# ML estimates for materials that may not exist (not calculations)

When the LaAl0.5Lu0.5O3/La0.5Y0.5Al0.25Sc0.75O3 interface, (001) orientation, at the in-plane lattice constant of SrHf0.75Ti0.25O3 is calculated with an ML model of a dielectric-dependent hybrid with spin–orbit coupling (remark: this method failed a lab check), the CBO (second layer − the first layer) is -0.37 eV.